# Machine-learning estimates for possibly hypothetical materials (not simulated directly)

- Pt5Si (C2/m, #12): ML-r²SCAN elastic constant (C11) 318 GPa
- Zr2CH2 (P-3m1, #164): ML-r²SCAN elastic constant (C11) 326 GPa
- Zr2Pt2AlBi (P-42m, #111): ML-r²SCAN elastic constant (C11) 204 GPa
- Sc2LaB2O7 (I4/mmm, #139): ML-r²SCAN elastic constant (C11) 322 GPa
- Sr2YMgSe4 (P2/m, #10): ML-r²SCAN elastic constant (C11) 99 GPa
- RuNi7 (Fm-3m): ML-r²SCAN elastic constant (C11) 304 GPa
- Ir2HfIn (P4/mmm): ML-r²SCAN elastic constant (C11) 314 GPa
- SrPdAs (P4/nmm, #129): ML-r²SCAN elastic constant (C11) 113 GPa